crystal, space group, case, method, formation energy of a close antisite pair [eV]
CuW2Si2, "P4/mbm, No. 127", "Cu–W antisite pair, charge: 0", ML-r2SCAN meta-GGA, 1.68
Ti4BaSi7, P-1, "Ba and Si on each other's sites, charge: 0", ML-r2SCAN meta-GGA, 5.26
CoNi2Sb2, "P-1, No. 2", "Co–Sb antisite pair, charge: 0", ML-r2SCAN meta-GGA, 2.58
V3As2, "P4/m, No. 83", "As–V antisite pair, charge: 0", ML-r2SCAN meta-GGA, 4.57
smirnite (Bi2O2(TeO3)), -, "Bi–Te antisite pair, charge: 0", ML-r2SCAN+rVV10, 0.79
Ba2SrAg8Hg4Sb6, Pm, "Ag and Sb on each other's sites, charge: 0", ML-r2SCAN meta-GGA, 0.83
Hf2Ta2C3, "C2/m, No. 12", "Hf–Ta antisite pair, charge: 0", ML-r2SCAN meta-GGA, 0.23
thorium dinitride (ThN2), "Pa-3, No. 205", "Th–N antisite pair, charge: 0", ML-r2SCAN meta-GGA, 9.61
Ti3MoMn2, "P4/mmm, No. 123", "Mn–Mo antisite pair, charge: 0", ML-r2SCAN meta-GGA, -0.09
C11H10N2O2, "Cc, No. 9", "C–N antisite pair, charge: 0", ML-r2SCAN meta-GGA, 0.96
Ag3Al, "Pmmn, No. 59", "Al–Ag antisite pair, charge: 0", ML-r2SCAN meta-GGA, 0.28
LiSrAlN2, P21/c, "Sr and Al on each other's sites, charge: 0", ML-r2SCAN meta-GGA, 4.36
HP-LaPtSn, -, "Sn–Pt antisite pair, charge: 0", ML-r2SCAN meta-GGA, 1.75
CuFe2AlSe4, "I-42m, No. 121", "Cu–Fe antisite pair, charge: 0", ML-r2SCAN meta-GGA, 0.20
YRh, "I-43m, No. 217", "Rh–Y antisite pair, charge: 0", ML-r2SCAN meta-GGA, 4.57
In3Al3SiS8, "P4_222, No. 93", "In–Al antisite pair, charge: 0", ML-r2SCAN meta-GGA, 1.18
Pd3Sn4, "C2/m, No. 12", "Pd–Sn antisite pair, charge: 0", ML-r2SCAN meta-GGA, 1.59
Ag2BeGeS4, "I-42m, No. 121", "Be–S antisite pair, charge: 0", ML-r2SCAN meta-GGA, 3.95
Yb3FeSi3, "C2/m, No. 12", "Fe–Si antisite pair, charge: 0", ML-r2SCAN meta-GGA, 1.60
Ba2Zr7O16, R-3, "Ba and Zr on each other's sites, charge: 0", ML-r2SCAN meta-GGA, 3.60
yttrium oxide (Y2O3), "C2/m, No. 12", "O–Y antisite pair, charge: 0", ML-r2SCAN meta-GGA, 9.74
Zn4In13Te4As13, C2, "Te and Zn on each other's sites, charge: 0", ML-r2SCAN meta-GGA, 3.24
SrPaHO4, "P2_1, No. 4", "O–Pa antisite pair, charge: 0", ML-r2SCAN meta-GGA, 9.36
cobalt monoantimonide (CoSb), "F-43m, No. 216", "Co–Sb antisite pair, charge: 0", ML-r2SCAN+rVV10, 4.06